# Machine-learning estimates

Calculations on the (100) surface of NdZrBi₃ in Pbcm, #57 with ML-r²SCAN+rVV10 yield a work function of 4.1 eV.
With ML-r2SCAN, we obtain for the (101̄0) surface of Hf₂B₂C in P6₃/mmc, #194 a work function of 3.8 eV.
With ML-r2SCAN, we obtain for the (213̄1) surface of Ta₂Ti₃Os in R3̄m, #166 a work function of 3.7 eV.
With ML-r²SCAN+rVV10, we obtain for the (20-1) surface of RuIrSb6 in C2/m a work function of 4.7 eV.
Calculations on the (112̄0) surface of Sr₄YZn₄Ga₃ in R3m, #160 with ML-r²SCAN+rVV10 yield a work function of 3.2 eV.
With ML-r2SCAN, we obtain for the (10-10) surface of Mo2Ge in P-31m a work function of 4.6 eV.
Calculations on the (0001) surface of La₁₀Si₂Ag₅Au₃ in P3̄m1, #164 with ML-r2SCAN yield a work function of 2.7 eV.
With ML-r2SCAN, we obtain for the (111) surface of TiCr₃Pd₁₂ in P4/mmm, #123 a work function of 4.6 eV.
Calculations on the (11-21) surface of Hf6RhGa2 in P-62m with ML-r2SCAN yield a work function of 4.0 eV.
With ML-r2SCAN, we obtain for the (0001) surface of Mn₃Sb in P6₃/mmc, #194 a work function of 4.2 eV.
With ML-r2SCAN, we obtain for the (110) surface of Ir₂GeB₂ in I4/mmm, #139 a work function of 4.9 eV.
With ML-r2SCAN, we obtain for the (102) surface of TaMo₂ in I4/mmm, #139 a work function of 4.2 eV.
Calculations on the (012) surface of BaRhPdBi2 in P21/m with ML-r²SCAN+rVV10 yield a work function of 3.6 eV.
Calculations on the (010) surface of Co₄InSb₃ in Cmmm, #65 with ML-r²SCAN+rVV10 yield a work function of 4.6 eV.
Calculations on the (011) surface of Sc₄Ti₃WN₈ in Pmmn, #59 with ML-r2SCAN yield a work function of 3.0 eV.
Calculations on the (114) surface of Ba₆ZnP₄Ru₂Rh₃ in I4/mmm, #139 with ML-r2SCAN yield a work function of 2.4 eV.